Rough figures, taken from calculations and perturbed at random

Calculations on Fe(i) migration in Al2O3 (R-3c, No. 167) (corundum, +2 charge state) with approximate HSE06 hybrid DFT (remark: At the highest saddle the closed shell isn't the lowest electronic state; If the spin changes on the way, to 4 unpaired electrons, the barrier in r2SCAN could be as low as 3.06 eV; If the spin changes on the way, to 4 unpaired electrons, the barrier in HSE06 could be as low as 2.54 eV; If the spin changes on the way, to 2 unpaired electrons, the barrier in r2SCAN in the smaller cell could be as low as 3.61 eV) yield a migration energy (Em) parallel to [0 0 1] of 4.41 eV.